Surrogate-model predictions

formula; functional; remark; work of separation [J/m²]
film of dititanium oxide (01-11) on niobium diantimonide (001); ML-predicted r²SCAN+rVV10; -; 2.79
P6/mmm ScB2(11-20) on Fm-3m CaS(100); ML-predicted r²SCAN+rVV10; this method failed a lab check: work of separation; 0.97
film of Nb4N5 (100) on tantalum diarsenide (20-1); ML-predicted r²SCAN+rVV10; -; 1.57
film of zinc fluoride (101) on Te2SO7 (010); ML-predicted r²SCAN+rVV10; -; 0.27
film of yttrium monosilicide (001) on LaMg3 (110); ML-predicted r²SCAN+rVV10; -; 1.66
film of Nb2AlC (0001) on cesium hexachlorostannate (111); ML-predicted r²SCAN+rVV10; this method failed a lab check: work of separation; 1.94
film of SrPd2 (111) on strontium zinc oxide (001); ML-predicted r²SCAN+rVV10; this method failed a lab check: work of separation; 1.41
film of silver (111) on InGaAs2 (112) [zincblende (110)]; ML-predicted r²SCAN+rVV10; this method failed a lab check: work of separation; 1.14